formula  method  remark  tensile modulus [GPa]
amorphous Mo-B-Al (34 at.% B and 12 at.% Al, balance Mo)  ML-r²SCAN  a learned potential made the glass; the modulus is about 15% above a fully relaxed glass's  239
amorphous Si0.916B0.084:H (17 at.% H, ρ = 2.284 g/cm³)  ML-r2SCAN+rVV10  a learned potential made the glass  105
amorphous Hf74Si20La6 oxide  ML-r2SCAN+rVV10  a learned potential made the glass  124
a-Si$_{0.76}$Ba$_{0.09}$Al$_{0.08}$B$_{0.07}$O$_{0.898}$N$_{0.624}$  ML-r2SCAN+rVV10  a learned potential made the glass  110
amorphous Mg86Zn8W6 oxide  ML-r2SCAN+rVV10  a learned potential made the glass  120
amorphous Zr38Pt62  ML-r²SCAN  a learned potential made the glass; the modulus is about 15% above a fully relaxed glass's  113
amorphous Zn35Y33Hf26Zr6 oxide  ML-r2SCAN+rVV10  a learned potential made the glass  116
amorphous Fe65Y26Ta9  ML-r²SCAN  a learned potential made the glass; the modulus is about 15% above a fully relaxed glass's  78